ML-DFT (r2SCAN) predicts that the tetragonal Ga3Sn5F19 (100) surface in I4cm has a surface formation energy of 0.28 J m-2. ML-DFT (r2SCAN) predicts that the orthorhombic Th3In2Ge (130) surface in Cmmm has a surface formation energy of 1.04 J m-2. ML-GW (G0W0 from r2SCAN) gives TeF4 in P212121 an estimated VBM–CBM gap of 7.66 eV. ML-r2SCAN, quasi-harmonic to first order predicts that tetragonal RhPd8 in I4/mmm has a mean linear thermal expansion coefficient at 300 K from r2SCAN of 11.7 ppm/°C. ML-r2SCAN+rVV10 gives the monoclinic CsSrVSe4 (10-2) surface in P21/m an ionisation energy of 4.60 eV. ML-DFT (r2SCAN) predicts that the neutral Ni vacancy in monoclinic nickel selenide (NiSe) in P21/c (Ni-rich growth conditions) has an energy of formation of 0.70 eV. ML-DFT (r2SCAN) gives the triclinic Au2GeS3 (010) surface in P-1 a surface formation energy of 0.12 J m-2. ML-DFT (r2SCAN) predicts that the neutral Fe vacancy in tetragonal Fe4ZnAl5 in P4/mmm (Fe-rich growth conditions) has an energy of formation of 0.56 eV. ML-DFT (r2SCAN) gives monoclinic Hf2NiPd in C2/m a heat of formation of -0.59 eV per atom. ML-HSE06+SOC predicts that the In0.625Ga0.375As0.8125P0.1875/Al0.875Ga0.125As0.0625Sb0.9375 interface grown on InP(001) (remark: this method failed a lab check) has an Ev(In0.625Ga0.375As0.8125P0.1875) - Ev(Al0.875Ga0.125As0.0625Sb0.9375) of -0.51 eV. ML-DFT (r2SCAN) gives rhombohedral Sr3CaIrO6 in R-3c a hole effective mass mh* of 2.70 m_e. ML-r2SCAN+rVV10 with HSE06 band edges predicts that monolayer PdSe2/Ru(10-10) (remark: this method failed a lab check) has a Schottky barrier to the conduction band of 1.16 eV. ML-r2SCAN+rVV10 predicts that the cubic SrLa3Te4 (111) surface in Pm-3m has a surface formation energy of 0.86 J m-2. ML-DFT (r2SCAN) predicts that a pair of Gd_Zn and Zn_Gd antisite defects in monoclinic Gd10Zn6O21 in Cm (charge: 0) has a ΔE for site exchange of a nearby atom pair of 1.20 eV. ML-r2SCAN+D3 predicts that a-Te-Ge-Se-Sb-Si (27 at.% Ge, 13 at.% Se, 9 at.% Sb and 7 at.% Si, balance Te) (remark: a learned potential made the glass) has an estimated band gap Eg excluding band-tail states of 1.13 eV. ML-DFT (r2SCAN) predicts that the alpha-gallium fluoride (11-20) surface has an ionisation energy of 10.11 eV.